Within ML-r²SCAN+rVV10 with HSE06 band edges, Pm-3m PaIr3(110) on Pm-3m LaAlO3(110) (remark: this method failed a lab check) is found to have an electron barrier of 1.39 eV.

rhombohedral Ti5Al2C3(0001) on a cubic Mg2Ge(111) substrate was studied in ML-r²SCAN+rVV10 with HSE06 band edges (remark: this method failed a lab check), where its electron barrier equals -0.18 eV.

hcp Os(0001) on a SiO2(110) (I-42d) substrate was studied in ML-r²SCAN+rVV10 with HSE06 band edges (remark: this method failed a lab check), where its electron barrier equals 3.62 eV.

tetragonal FePt(100) on a cubic InAs(110) substrate was studied in ML-r²SCAN+rVV10 with HSE06 band edges (remark: this method failed a lab check), where its electron barrier equals -0.37 eV.

Within ML-r²SCAN+rVV10 with HSE06 band edges, Fm-3m Au(111) on Fm-3m Li2Te(110), fit 2 (remark: this method failed a lab check) is found to have an electron barrier of 1.48 eV.

tetragonal MnIr(110) on an orthorhombic PtF4(110) substrate was studied in ML-r²SCAN+rVV10 with HSE06 band edges (remark: this method failed a lab check), where its electron barrier equals 1.38 eV.

Within ML-r²SCAN+rVV10 with HSE06 band edges, cubic LaMg2(100) on a tetragonal SrMoO4(001) substrate (remark: this method failed a lab check) is found to have an electron barrier of 0.38 eV.

Within ML-r²SCAN+rVV10 with HSE06 band edges, cubic MgPd(110) on a ferroelectric orthorhombic HfO2(110) substrate, coincidence cell 3 (remark: this method failed a lab check) is found to have an electron barrier of 1.96 eV.

Within ML-r²SCAN+rVV10 with HSE06 band edges, fcc Rh(100) on a cubic MgSe(100) substrate (remark: this method failed a lab check) is found to have an electron barrier of 0.29 eV.

I41/amd Mo2N(101) on P21/c Ba2Bi2O5(011) was studied in ML-r²SCAN+rVV10 with HSE06 band edges (remark: this method failed a lab check), where its electron barrier equals 0.40 eV.

Within ML-r²SCAN+rVV10 with HSE06 band edges, orthorhombic NiGe(001) on a hexagonal K3Sb(0001) substrate (remark: this method failed a lab check) is found to have an electron barrier of -0.07 eV.

cubic TiN(100) on a cubic Rb2Te(111) substrate, coincidence cell 2 was studied in ML-r²SCAN+rVV10 with HSE06 band edges (remark: this method failed a lab check), where its electron barrier equals 0.52 eV.